Approximate values: calculated results with some random noise added.

In approximate DFT (r2SCAN), the impurity-vacancy binding energy (positive for attraction) associated with Mo migration by the vacancy mechanism in Au (Fm-3m, fcc, on Au's site, paired with a vacancy of Au) is about 0.05 eV.
Approximate DFT (r2SCAN) | vacancy-assisted diffusion of substitutional indium on iridium sites in iridium | impurity-vacancy binding energy (positive for attraction) | about 0.4 eV
When vacancy-assisted diffusion of substitutional copper on gold sites in gold is treated with approximate DFT (r2SCAN), the impurity-vacancy binding energy (positive for attraction) is about 0.0 eV.
The approximate DFT (r2SCAN) result for the impurity-vacancy binding energy (positive for attraction) of vacancy-assisted diffusion of substitutional zinc on tantalum sites in cubic tantalum (Im-3m, bcc) is 0.27 eV.
With the approximate DFT (r2SCAN) functional, the impurity-vacancy binding energy (positive for attraction) for vacancy-assisted diffusion of substitutional magnesium on gold sites in gold works out to 0.08 eV.
For vacancy-assisted diffusion of substitutional zinc on titanium sites in hexagonal titanium (P6_3/mmc, hcp), the impurity-vacancy binding energy (positive for attraction) at the approximate DFT (r2SCAN) level of theory is about 0.02 eV.
Approximate DFT (r2SCAN) puts the impurity-vacancy binding energy (positive for attraction) for vacancy-assisted diffusion of substitutional chromium on ruthenium sites in ruthenium at about -0.02 eV.
Approximate DFT (r2SCAN) | vacancy-assisted diffusion of substitutional rhenium on gold sites in gold | impurity-vacancy binding energy (positive for attraction) | about 0.1 eV
